Correction: the ML-estimated modulus of rigidity of Al2GeS5 is 21.0 GPa.

Correction: the ML-estimated modulus of rigidity of InCr2C is 82 GPa.

Correction: the ML-estimated modulus of rigidity of SrH4SeO6 is 12.3 GPa.

Correction: the ML-estimated modulus of rigidity of Na3B2NbO7 is 33.1 GPa.